Calculated results with some random noise added

formula & symmetry & system & method & remark & result \\
\hline
α-Al2O3 & - & N substituting for O and a vacancy left by a missing Al atom side by side & approximate HSE06 & N_O–v_Al(+2) can rearrange into a lower defect; N_O–v_Al can rearrange into a lower defect; v_Al can rearrange into a lower defect & binding energy (positive if they attract) (N_O(+2) + v_Al(0) → N_O–v_Al(+2)) 5.31 eV \\
zinc-blende BN & - & vacancy on the N site beside a C atom occupying a N site & approximate HSE06 & C_N–v_N can rearrange into a lower defect & ε(+1/0) measured down from the conduction band edge 4.06 eV \\
Si & Fd-3m & Bi_Si + V_Si complex in charge state +1, diamond-cubic & approximate HSE06 & r2SCAN's barrier changed by -0.30 eV from the smaller supercell to the larger, so it may not be converged in the cell's size; In r2SCAN, at the lowest form, the triplet lies only +0.11 eV from the closed shell before it relaxes, and it has a path only in the smaller cell & migration barrier (in all three dimensions) 1.74 eV \\
monoclinic HfO2 & - & Zr_Hf substitutional defect paired with a single W atom replacing Hf at nearest-neighbour distance & approximate HSE06 & - & binding energy (positive if they attract) (W_Hf(0) + Zr_Hf(0) → W_Hf–Zr_Hf(0)) 0.11 eV \\
baddeleyite (ZrO2) & - & F at an O site beside C on the O site & approximate HSE06 & C_O–F_O(+7) may not be converged & transition level above valence band (+7/+5) 2.24 eV \\
wurtzite GaN & P63mc & nearest-neighbour pair of As on the N sublattice and B at a site normally held by Ga & approximate HSE06 & - & binding energy with the Fermi level at mid-gap 0.72 eV \\
HfSiO4 & I41/amd & complex of B replacing a Si atom and P replacing a Si atom & approximate HSE06 & - & complex binding energy for total charge 0 0.25 eV \\
α-quartz SiO2 & - & H interstitial in the first coordination shell of an empty O lattice site & approximate HSE06 & - & location of ε(+1/-1) above the valence band edge 5.72 eV \\
diamond & - & Be on C's site next to O on C's site & approximate HSE06 & - & E_B (neutral) 6.33 eV \\